# Neural-network predictions for possibly hypothetical materials

YEu2H3Cl3 [P-3m1, No. 164] was studied in ML-DFT (r2SCAN), where its rigidity modulus equals 20 GPa.
Within ML-DFT (r2SCAN), the (100) surface plane of Mn2Ag7Y4 [Pbam, No. 55] is found to have a surface energy per unit area of 1.2 J/m².
Within ML-r2SCAN with HSE06 band edges, Na on Sr's site in Sr2Sn [Pnma] (remark: further charges may be stable) is found to have a (0/-1) defect level above the top of the valence band of 0.0 eV.
Al hopping between interstitial positions in TiAl3N4 [Pm-3m, No. 221] (path: the easiest) was studied in ML-r2SCAN on a learned potential's paths, where its Em equals 1.1 eV.
Al2HfSc [Amm2, No. 38] was studied in ML-DFT (r2SCAN), where its bulk elastic modulus equals 98 GPa.
bilayer YOBr was studied in ML-r2SCAN+rVV10 (remark: this method failed a lab check), where its ideal work of separation equals 0.24 J/m².
Y4Ta3In3Pd5 [P-62m] was studied in ML-DFT (r2SCAN), where its bulk elastic modulus equals 113 GPa.
monolayer GaSe on Mo(111) was studied in ML-r2SCAN+rVV10, where its unrelaxed W_sep equals 2.4 J/m².
Within ML-r2SCAN with HSE06 band edges, the point defect H_i in HgMg3Te4 [P-43m, No. 215] (in the growth limit that most favours this defect) (remark: further charges may be stable) is found to have a midgap formation energy of 1.6 eV.
a cubic Mo(100) contact to hexagonal SrAgP(10-10) was studied in ML-r2SCAN+rVV10 with HSE06 band edges (remark: this method failed a lab check), where its Ec − EF at the interface equals 0.8 eV.
Within ML-r2SCAN+rVV10 with HSE06 band edges, an orthorhombic Ni2Si(100) contact to trigonal GaPO4(0001) (remark: this method failed a lab check) is found to have an Ec − EF at the interface of 2.6 eV.
Within ML-DFT (r2SCAN), HgPb2O2Br2 [C2/m, No. 12] is found to have a low-frequency dielectric constant of 27.